Surrogate-model predictions

| Formula | Space group | Case | Method | Remark | Result |
|---|---|---|---|---|---|
| wurtzite AlN | - | Ge_Al-K_i complex | ML-estimated HSE06 | - | complex binding energy with E_F at mid-gap -0.52 eV |
| diamond | - | Sb on the C site next to Si in place of one C atom | ML-predicted HSE06 | - | binding energy (positive if they attract) (Sb_C(+1) + Si_C(0) → Sb_C–Si_C(+1)) -2.56 eV |
| baddeleyite-type HfO2 | - | Ni_i defect directly beside a single C interstitial | ML-HSE06 | shallow levels aren't counted | -1/-2 ionization level above the VBM 3.69 eV |
| wurtzite ZnO | - | Ca_Zn substitutional defect next to F occupying one O site | ML-HSE06 | - | binding energy (positive if they attract) (between neutral defects) 0.21 eV |
| α-Al2O3 | - | Zn atom occupying an Al site next to interstitial Mn | estimated HSE06 | - | pair binding energy (Zn_Al(-1) + Mn_i(+2) → Zn_Al–Mn_i(+1)) 1.29 eV |
| α-quartz SiO2 | - | 1NN complex of Sr substituting for Si with P on the Si sublattice | ML-predicted HSE06 | - | energy released by the reaction P_Si(+1) + Sr_Si(0) → P_Si–Sr_Si(+1) 1.19 eV |
| Cu2O | Pn-3m | migration of interstitial Cr, cuprite, charge +2 | surrogate r2SCAN | - | hopping barrier for long-range diffusion 0.62 eV |
| 3C-SiC | - | H_i interstitial beside substitutional Be on the Si sublattice | ML-HSE06 | - | Fermi-level-dependent binding energy at mid-gap 2.73 eV |
| germanium | - | nearest-neighbor pair of a Te_Ge substitution and P in place of one Ge atom | surrogate HSE06 | - | binding energy of the +1 complex 0.33 eV |
| tetragonal rutile SnO2 | - | Sc on Sn's site next to Sn on O's site | estimated HSE06 | shallow levels aren't counted | +1/0 ionization level above the VBM 2.68 eV |
| fluorite CaF2 | - | O on F's site next to Te on F's site | ML-predicted HSE06 | shallow levels aren't counted | ε(-1/-2) above the valence band maximum 5.39 eV |
| tetragonal SrTiO3 | - | F interstitial beside Sb replacing a Ti atom | surrogate HSE06 | shallow levels aren't counted | transition level for +1/0 relative to the VBM 0.6 eV |